Estimated by a model fitted to DFT

monoclinic HfO2, H_i-Fe_i associate by ML-HSE06 → binding energy (positive if they attract) (between neutral defects) 1.86 eV